Estimated by a model fitted to DFT

SrS$_2$ (100) with a Sm$_2$O$_2$Se (01-11) overlayer / ML-predicted r²SCAN+rVV10 / ideal work of separation (W$_{sep}$): 0.76 J/m2
NdPt$_2$ (111) with a LaRu$_2$ (111) overlayer / ML-predicted r²SCAN+rVV10 / ideal work of separation (W$_{sep}$): 3.72 J/m2
TaNi$_2$ (001) with an YB$_6$ (110) overlayer / ML-predicted r²SCAN+rVV10 / ideal work of separation (W$_{sep}$): 3.95 J/m2
hexagonal CdSe (0001)A with a HfRu (111) overlayer / ML-predicted r²SCAN+rVV10 (remark: this method failed a lab check: work of separation) / ideal work of separation (W$_{sep}$): 2.19 J/m2
ThP (100) with a MoP (10-10) overlayer / ML-predicted r²SCAN+rVV10 / ideal work of separation (W$_{sep}$): 1.88 J/m2
Ni(111) on MoO2(100) (tugarinovite structure) / ML-predicted r²SCAN+rVV10 (remark: this method has passed no lab check, and failed one on pairs that react) / separation work: 2.05 J/m2
ZrSiO$_4$ (100) with an AuSn$_4$ (001) overlayer / ML-predicted r²SCAN+rVV10 (remark: this method failed a lab check: work of separation) / ideal work of separation (W$_{sep}$): 0.57 J/m2
Pm-3m ScPt(110) on P63/mmc MoSe2(0001) / ML-predicted r²SCAN+rVV10 (remark: this method failed a lab check: work of separation) / ideal work of separation (W$_{sep}$): 0.89 J/m2
Sb$_2$S$_3$ (100) with a Ru (10-10) overlayer / ML-predicted r²SCAN+rVV10 (remark: this method failed a lab check: work of separation) / ideal work of separation (W$_{sep}$): 2.81 J/m2
P21/c HfO2(10-1) on P-3m1 CaZn2As2(10-11) / ML-predicted r²SCAN+rVV10 / ideal work of separation (W$_{sep}$): 0.96 J/m2
I4/mmm Y2BiO2(001) on Fd-3m SrPd2(100) / ML-predicted r²SCAN+rVV10 / ideal work of separation (W$_{sep}$): 2.33 J/m2
Ag (111) with a Nb$_5$Se$_4$ (100) overlayer / ML-predicted r²SCAN+rVV10 / ideal work of separation (W$_{sep}$): 0.66 J/m2
ZnSnO$_3$ (11-20) with a CuScO$_2$ (11-20) overlayer / ML-predicted r²SCAN+rVV10 / ideal work of separation (W$_{sep}$): 1.55 J/m2
BaAgSb (10-10) with an Al (111) overlayer / ML-predicted r²SCAN+rVV10 (remark: this method failed a lab check: work of separation) / ideal work of separation (W$_{sep}$): 1 J/m2
Ca (001) on a C49-type TiSi$_2$ (001) substrate / ML-predicted r²SCAN+rVV10 (remark: this method has passed no lab check, and failed one on pairs that react) / separation work: 1.71 J/m2
Fm-3m Cu(111) on C2/m Zn2V2O7(021) / ML-predicted r²SCAN+rVV10 (remark: this method failed a lab check: work of separation) / ideal work of separation (W$_{sep}$): 0.91 J/m2
Sm$_2$O$_2$S (01-11) with a LaN (100) overlayer / ML-predicted r²SCAN+rVV10 / ideal work of separation (W$_{sep}$): 1.03 J/m2
TaO$_2$ (100) with a Mg (10-11) overlayer / ML-predicted r²SCAN+rVV10 / ideal work of separation (W$_{sep}$): 1.2 J/m2
Ir (100) with a TiSi$_2$ (111) [Fddd] overlayer / ML-predicted r²SCAN+rVV10 / ideal work of separation (W$_{sep}$): 5.09 J/m2
ScSe (100) with an α-W (111) overlayer / ML-predicted r²SCAN+rVV10 / ideal work of separation (W$_{sep}$): 2.6 J/m2
La$_2$BiO$_2$ (103) with a Zr$_5$Al$_3$C (10-11) overlayer / ML-predicted r²SCAN+rVV10 / ideal work of separation (W$_{sep}$): 1.87 J/m2
Co$_2$B (110) with an Er (0001) overlayer / ML-predicted r²SCAN+rVV10 / ideal work of separation (W$_{sep}$): 4.33 J/m2
Pd (100) with a Ta$_2$C (01-11) overlayer / ML-predicted r²SCAN+rVV10 / ideal work of separation (W$_{sep}$): 4.37 J/m2
monoclinic ZrO$_2$ (11-1) with a Ta$_4$N$_5$ (100) overlayer / ML-predicted r²SCAN+rVV10 (remark: this method failed a lab check: work of separation) / ideal work of separation (W$_{sep}$): 2.18 J/m2